Estimates, from a fitted model

For each compound: ML-estimated band gap [eV]; ML-estimated Debye temperature θ_D [K]; ML-estimated bulk modulus [GPa]; ML-estimated total thermal conductivity [W/(m K)]
K2MnF9, 2.59 220 18.7 1.1
Na1.9K0.1O, 3.41 473 51 4.5
AgSmTeO, 2.01 219 71 1.4
Ba4Se7, 1.84 170 34.7 1.0
As0.15P0.85, 0.20 291 27.9 12
diyttrium triselenide, 2.22 246 55 2.6
Al1.93Ga0.07O3, 8.39 975 242 15
ErP2BiO8, 4.41 391 93 2.1
CdMnSi3Ge2O12, 4.36 476 123 3.1
Dy0.5Ho0.5BrO, 5.23 235 49.2 2.6
Cs2V2O9P2 (P-1), 2.06 327 41.8 2.6
EuRbBr3, 2.96 141 18.0 0.8
Dy2.76Lu0.24Al0.5SiS7, 2.57 306 75 1.0
Y3ScS6, 2.15 333 75 2.0
K0.32Cs0.68Cl, 8.07 169 17.5 0.9
Cd0.2In0.8Te0.07As0.93, 0.42 229 58 5.1